Neural-network predictions.

Calculations on Nb4Ru5Al (P4/mmm, no. 123) with ML-DFT-r2SCAN yield an E_f of -0.4 eV per atom.
With ML-DFT-PBEsol, we obtain for alpha-PrSi2Ir2 an E_f of -1.1 eV per atom.
Calculations on Zn2AlCr3Se8 (R-3m, no. 166) with ML-DD-RSH-CAM with spin-orbit coupling yield an estimated band-gap energy of 1.8 eV.
Calculations on the (11-20) surface of ZnSe (P63mc) (from the bulk band edges) with ML-DFT-HSE06 yield an ionization energy of 6.3 eV.
With ML-DFT-r2SCAN, we obtain for PdZn2Al6 (P2/m) a bulk resistivity at room temperature of 11 uOhm cm.
With ML-r²SCAN+rVV10, we obtain for BaAg2 (011) on a rhombohedral Al2O3 (0001) substrate (remark: this method failed a lab check) an ideal work of separation of 1.6 J m⁻².
With ML-DFT-HSE06, we obtain for Mg2CoAlGe2 (Ibam) an estimated band-gap energy of 0.0 eV.
With ML-r²SCAN+rVV10, we obtain for amorphous Si0.53N0.47 (ρ = 2.487 g/cm³) (remark: a learned potential made the glass) a Young modulus of 171 GPa.
With ML-r²SCAN+rVV10, we obtain for amorphous Nb37Te63 (remark: a learned potential made the glass) a density of 5.9 g/cm3.
With ML-r²SCAN with HSE06 band edges, we obtain for the point defect Al_Mg in Cu2MgO4 (I41/a, no. 88) (remark: further charges may be stable) a (+1/0) defect level above the top of the valence band of 2.1 eV.
Calculations on the junction between KNb0.75Ta0.25O3 and Ba0.5Pb0.5Hf0.25Sn0.75O3 on PbZr0.5Hf0.5O3(001) with an ML model of a dielectric-dependent hybrid with spin–orbit coupling (remark: this method failed a lab check) yield a valence-band offset (KTa0.25Nb0.75O3 minus Ba0.5Pb0.5Hf0.25Sn0.75O3) of 0.2 eV.
Calculations on a crystalline MoFe/ZrO2 stack with ML-DFT-r2SCAN (remark: a learned potential made the glass; this method failed a lab check) yield an effective gate work function φm,eff of 4.0 eV.
Calculations on P63mc CdS(10-10) on Pna21 CdP2(100) with ML-r²SCAN+rVV10 with HSE06 band edges yield a valence-band offset (CdS minus CdP2) of -1.0 eV.
With ML-DFT-r2SCAN, we obtain for a dilute Sc dopant in Pt (P63/mmc, no. 194) a ΔH_sol (elemental solute reference) of -4.2 eV.
Calculations on the (101) surface of TaNi12CuZn2 (P4/mmm) with ML-RPBE yield an energy of oxygen adsorption with the revised Perdew–Burke–Ernzerhof (RPBE) functional of -0.6 eV.
Calculations on an amorphous SiO2/HfO2 gate stack with 75% Ac–25% Ta oxide dipole layer with ML-DFT-r2SCAN (remark: a learned potential made the glass; this method failed a lab check; the HfO2 is largely crystalline) yield a gate threshold voltage shift of -0.50 V.
With ML-r²SCAN+rVV10, we obtain for Ba2MnZn2Ni4S9 (P1, no. 1) (at 300 K) a monoisotopic lattice thermal conductivity of 1.5 W m⁻¹ K⁻¹.
With ML-r²SCAN+rVV10, we obtain for amorphous Zr0.6Mg0.3B0.1O1.65 (remark: a learned potential made the glass) a density of 4.7 g/cm3.
Calculations on SbS (I4/mcm, no. 140) with ML-r²SCAN+rVV10 (remark: without LO-TO splitting) yield a highest Γ-point phonon frequency of 320 cm⁻¹.
Calculations on the (0 0 1) NbV2SbO10 surface (Pnma, no. 62) (from the bulk band edges) with ML-DFT-r2SCAN yield an ionization energy of 9.1 eV.
With ML-r²SCAN+rVV10, without spin-orbit coupling, averaged at 300 K, over all directions, we obtain for HgTe2As2S2 (P63mc, no. 186) an average hole effective mass of 0.6 m_0.
With an ML model of a dielectric-dependent hybrid with spin–orbit coupling, we obtain for the junction between AgNbO3 and KSb0.75Nb0.25O3 on GdScO3(001) (remark: this method failed a lab check) a conduction-band offset (KNb0.25Sb0.75O3 minus AgNbO3) of -0.3 eV.
With ML-DFT-r2SCAN, we obtain for the (0 1 1) Ba3Er6Mg6Zn5O23 surface (Immm, no. 71) (remark: 4f levels left out) an ionization energy of 4.6 eV.
Calculations on Ba4Sb2O (101) on a FeF2 (101) substrate with ML-r²SCAN+rVV10 (remark: this method failed a lab check) yield an ideal work of separation of 1.1 J m⁻².
With ML-r²SCAN+rVV10 with HSE06 band edges, we obtain for Fm-3m CsH(100) on F-43m GaSb(110) a valence-band offset (CsH minus GaSb) of -0.1 eV.
With ML-DFT-r2SCAN, we obtain for Ba8NaLiIn6P12 (Im-3m, no. 229) an estimated band-gap energy of 0.8 eV.
With ML-DFT-HSE06, we obtain for the point defect Cu_i in Cs3ZnH5 (I4/mcm, no. 140) (remark: further charges may be stable) a (+1/0) defect level above the top of the valence band of 3.0 eV.
With ML-r²SCAN+rVV10, we obtain for amorphous Sn0.59W0.34Zn0.07O2.27 (remark: a learned potential made the glass) a formation energy relative to the pure elements of -1.9 eV per atom.
With ML-DFT-r2SCAN, we obtain for CaNiSn3 (I4mm, no. 107) (remark: without LO-TO splitting) a highest Γ-point phonon frequency of 226 cm⁻¹.
With ML-r²SCAN+U+rVV10, we obtain for Bi2FeO5 (P1, no. 1) a shear modulus of 41 GPa.
With ML-DFT-r2SCAN, we obtain for C7H10N6O8S (P-1, no. 2) an electronic dielectric permittivity εel (r2SCAN meta-GGA) of 2.9.
Calculations on amorphous Ge12Se80Te8 with ML-r²SCAN+rVV10 (remark: a learned potential made the glass) yield a density of 4.3 g/cm3.